Learned estimates of DFT results (not first-principles results):

We ran ML-DFT-r2SCAN on the (111) surface plane of Ir6Mo5 (Cmmm, No. 65) and found that its O adsorption energy (r2SCAN) is -1.35 eV.
We ran ML-RPBE on the (0001) surface of Ti5Hf6Bi3 (R3m) and found that its OH adsorption energy (RPBE) is -2.21 eV.